Neural-network predictions for possibly hypothetical materials (not simulated directly):

HfMg3O9Si2 (P2_1/c); ML-r²SCAN; shear wave velocity 4.05 km s⁻¹
Ga16Ir3Y4 (P4/mmm); ML-r²SCAN; shear wave velocity 2.79 km s⁻¹
La5Sc2Y5 (C2/m); ML-r²SCAN; shear wave velocity 1.97 km s⁻¹
AlCa2FeO6 (P2_1/c); ML-r2SCAN+U; shear wave velocity 5.00 km s⁻¹
La5N6Y (C2/m); ML-r²SCAN; shear wave velocity 3.27 km s⁻¹
BaO10ScSr8 (P-3m1); ML-r²SCAN; shear wave velocity 3.36 km s⁻¹
AlGa2Mn3 (Cmmm); ML-r²SCAN; shear wave velocity 3.30 km s⁻¹
Sc4OS3 (Pm-3m); ML-r²SCAN; shear wave velocity 4.21 km s⁻¹
AgCr3PPd13 (Cm); ML-r²SCAN; shear wave velocity 2.22 km s⁻¹
AlCuMg3TeY3 (Imma); ML-r²SCAN; shear wave velocity 2.88 km s⁻¹
Ni3Rh2Sc3Zn (P-62m); ML-r²SCAN; shear wave velocity 2.42 km s⁻¹
Ir3La2Pt (R-3m); ML-r²SCAN; shear wave velocity 2.06 km s⁻¹